Machine-learning estimates, not calculations

## 4H-SiC, (As_C + B_Si) complex
ML-HSE results
binding energy Eb (energy released on pairing) for neutral defects: 4.42 eV

## o-HfO2 [Pca2_1, No. 29], (N_O + P_Hf) complex
surrogate HSE results
binding energy Eb (energy released on pairing) for (N_O–P_Hf)′′′′′′′ formed from N_O′ + P_Hf′′′ + 3 e⁻: 0.43 eV